ML estimates for materials that may not exist

Within ML-r2SCAN, Tl2BaCr2O8 (R-3m) is found to have a ∂E$_g$/∂p of -146 meV/GPa.
Within ML-r²SCAN+rVV10 shifted to the HSE06 gap, tetragonal W$_3$Se$_2$S$_{11}$O$_2$ (#137) is found to have an optical birefringence at 589 nm of 0.38.
Within ML-r2SCAN, triclinic AgPF$_6$ (#2) is found to have a transverse contraction ratio of 0.331.
monoclinic Rb$_2$Na$_2$IrO$_4$ (rubidium sodium iridium oxide) (#14) was studied in ML-r2SCAN, where its Debye temperature equals 253 K.